{"compound": "B in the Pd matrix (T = 650 K)", "method": "ML-r2SCAN", "free energy of segregation to grain boundaries [eV]": -0.32}
{"compound": "CdTeO3", "space_group": "Pbca", "system": "at 300 K", "method": "ML-r2SCAN", "isotopically pure lattice thermal conductivity [W/(m K)]": 1.33}
{"compound": "Ni₂Si contact on AlP(001)", "method": "ML-r2SCAN", "interface energy [J/m²]": 1.44}
{"compound": "Na0.5Ag0.5Ta0.5Nb0.5O3/La0.5Bi0.5InO3 on LaAlO3(001)", "method": "an ML model of a dielectric-dependent hybrid + SOC", "remark": "this method failed a lab check", "electron barrier from the first layer into the second [eV]": 1.36}
{"compound": "SrBi2O2F4", "space_group": "I4/mmm", "method": "ML-r2SCAN+rVV10", "remark": "without LO-TO splitting", "highest zone-center phonon [cm-1]": 487}
{"compound": "R3m BaTiO₃(112̄0) grown on Pm3̄m NiAl(110)", "method": "ML-r2SCAN+rVV10", "remark": "this method failed a lab check", "work of separation [J/m²]": 1.47}
{"compound": "Hf9Ti11Si12", "space_group": "P-62m", "method": "ML-r2SCAN", "bulk modulus [GPa]": 149}
{"compound": "LiNbO3", "space_group": "Pnma", "method": "ML-r2SCAN", "estimated band gap [eV]": 2.95}
{"compound": "GaRhTi₂", "space_group": "Cmmm", "method": "ML-r2SCAN", "plasma frequency [eV]": 4.21}
{"compound": "Li14Ta6Ti12Nb3Pd10", "space_group": "P1", "method": "ML-r2SCAN", "plasma frequency [eV]": 1.89}
{"compound": "Ca₀.₆Al₀.₄O₁.₂/1L MoS₂ heterojunction", "method": "ML-r2SCAN with hybrid band edges", "remark": "a learned potential made the glass; this method failed a lab check", "electron barrier [eV]": 3.37}
{"compound": "AlGaSe₄Zn", "space_group": "Pm", "method": "ML-r2SCAN and r2SCAN+rVV10", "static dielectric constant": 9.3}
{"compound": "Na2Si2O5", "space_group": "Pbcn", "method": "ML-r2SCAN", "electron effective mass [m_e]": 0.49}
{"compound": "α-CoO₄S (112)", "method": "ML-r2SCAN+U+rVV10", "ionization potential [eV]": 7.65}
{"compound": "amorphous Si₀.₇₃Ge₀.₂₇O₁.₈₃N₀.₁₂", "method": "ML-r2SCAN", "remark": "a learned potential made the glass", "formation energy [eV/atom]": -2.59}
{"compound": "CdAlSbS", "space_group": "R3m", "system": "Ti on Al's site", "method": "ML-HSE06", "remark": "further charges may be stable", "transition level above valence band (0/-1) [eV]": 1.05}
{"compound": "Cu₇O₃₂UV₈", "space_group": "C2/m", "method": "ML-r2SCAN+U+rVV10", "shear modulus [GPa]": 41.0}
{"compound": "amorphous Si51N42B7 oxide", "method": "ML-r2SCAN+rVV10", "remark": "a learned potential made the glass", "density [g/cm³]": 2.71}
{"compound": "AlCu₂InSe₄", "space_group": "Pmn2₁", "method": "ML-r2SCAN+rVV10", "shear modulus [GPa]": 25.8}
{"compound": "Ta₃Sn contact on ZnO(101̄0)", "method": "ML-r2SCAN", "interface energy [J/m²]": -0.18}
{"compound": "P6/mmm YSi2(10-10) on P-3m1 BaMg2Sb2(10-11)", "method": "ML-r2SCAN+rVV10 with HSE06 band edges", "remark": "this method failed a lab check", "electron barrier [eV]": 0.82}
{"compound": "RbReO3S", "space_group": "P21/c", "system": "interstitial Li", "method": "ML-r2SCAN with HSE06 band edges", "remark": "further charges may be stable", "transition level above valence band (+1/0) [eV]": 2.99}
{"compound": "AsO₆PbRu", "space_group": "P3̄1c", "method": "ML-r2SCAN", "shear modulus [GPa]": 50}
{"compound": "KSe3", "space_group": "P1", "method": "ML-r2SCAN+rVV10", "mean lattice thermal conductivity with one isotope of each element at 300 K by the Boltzmann equation in r2SCAN [W/(m K)]": 0.44}
{"compound": "AlAsSZn", "space_group": "R3m", "system": "silicon at the arsenic position (Si_As), growth conditions giving the lowest defect formation energy", "method": "ML-r2SCAN with HSE06 band edges", "remark": "further charges may be stable", "formation energy with Fermi level in mid gap [eV]": 0.94}
{"compound": "AlGaN (Al fraction 0.125)/InAlN (In fraction 0.3125) on a (0001) Al₀.₁₈₇₅Ga₀.₈₁₂₅N substrate", "method": "ML-HSE06 + SOC", "remark": "this method failed a lab check", "electron barrier from the first layer into the second [eV]": -0.38}
{"compound": "ZnF2", "space_group": "I41/amd", "system": "F migration by the vacancy mechanism, charge: -1, path: the easiest", "method": "ML-HSE06 on a learned potential's paths", "migration barrier [eV]": 0.33}
{"compound": "CoSi₂Y", "space_group": "R3̄m", "method": "ML-r2SCAN", "bulk modulus [GPa]": 130}
{"compound": "BeFeO₂", "space_group": "C2/m", "method": "ML-r2SCAN+rVV10", "shear modulus [GPa]": 67}
{"compound": "Tc in the Al matrix (T = 650 K)", "method": "ML-r2SCAN", "free energy of segregation to grain boundaries [eV]": -0.27}
{"compound": "O₁₂Sc₄Ti₃", "space_group": "R3̄", "method": "ML-PBEsol", "static dielectric constant": 52.7}
{"compound": "FKO₂Te", "space_group": "P312", "method": "ML-HSE06", "formation energy [eV/atom]": -1.68}